Compound & Space group & Method & Result \\
\hline
ordered Ba$_{3.5}$Ca$_{1.5}$Mg$_{12}$Al$_6$ & Cm, no. 8 & ML-r2SCAN meta-GGA & ε″ (interband, 1.25 eV) 37.2 \\
YNbMo8W2 & #160 & ML-r2SCAN meta-GGA & incompressibility K 230 GPa \\